Estimated by a model fitted to DFT

Q: What does estimated r2SCAN+rVV10 give for a film of Ni3P(100) on Sc2Si2O7(010) (remark: this method failed a lab check: work of separation)?
A: The interface separation energy is 1.2 J/m2.

Q: What does estimated r2SCAN+rVV10 give for the Au(001)/Sr-ended SrHfO3(101) (orthorhombic perovskite type) interface (remark: this method failed a lab check: a work of adhesion's change between two substrates)?
A: The work of interfacial separation per unit area is 1 J/m2.